Output of a DFT surrogate for known or invented materials

crystal; space group; case; method; remark; result
Al2NaO2N; P63/mmc, #194; neutral O vacancy defect, O-rich chemical potentials; ML-r²SCAN; -; formation energy 7.17 eV
HfSc3B4PtO14; C2, #5; -; ML-r2SCAN+U; without LO-TO splitting; highest zone-center phonon frequency 1319 cm⁻¹